Source of all values: a machine-learned model estimating the named method's output, not calculations or measurements. Some random noise has been added.

With exchange and correlation described by ML-HSE06, the pair binding energy (neutral charge states, negative if unbound) for the Bi-on-Si substitution immediately neighbouring one Fe atom in place of a host Ge atom in SiGe (F-43m) is 1.3 eV.
Note on the BZn3V cluster in Si (Fd-3m) (remark: all defects neutral): total vacancy-dopant binding energy with ML-HSE06 is 5.48 eV.
Note on Be at a site normally held by Al and an extra Ti atom between lattice sites in adjacent positions in the α-Al2O3 lattice: neutral-pair binding energy (positive when the pair is more stable than its separate neutral parts) with ML-HSE06 is 7.7 eV.
With the ML-HSE06 functional, the neutral complex binding energy for an added W atom on top of the layer immediately neighbouring As on the S sublattice in monolayer WS2 works out to 1.2 eV.
Evaluating the vacancy-dopant cluster binding energy (amount by which the neutral cluster lies below all its isolated neutral parts) for the Bi3MgV complex in silicon with ML-HSE06 gives about 7.79 eV.
For an interstitial S atom and the Fe-on-Ge substitution side by side in germanium, ML-HSE06 gives the pair binding energy (energy of the isolated neutral defects minus that of the neutral pair) as 1.5 eV.
Using ML-HSE06, we find that the pair binding energy (neutral charge states, negative if unbound) for a pair of adjacent defects in Si comprising the Nb-on-Si substitution and vanadium on a host lattice site is 2.1 eV.
The predicted interface segregation energy (referenced to the dopant inside the semiconductor, negative if the best interface site attracts it) for the Er3Si5/Ge(110) interface with As occupying one Ge site (remark: an idealized interface), using ML-r2SCAN, is -1.4 eV.
The entry for MnP-type PtSi(210) covered first with 6.5 atoms/nm² of F and then with Sn(100) (remark: this method has passed no lab check, and failed one on pairs that react) records the ML-r2SCAN+rVV10 work of separation (relaxed separated slabs minus the joined interface, per unit area, with the impurity on its preferred side) as 0.7 J/m².
When silicon containing a single Hf atom replacing Si and interstitial Mn as nearest neighbours (remark: all defects neutral) is treated with ML-HSE06, the binding energy is 1.2 eV.
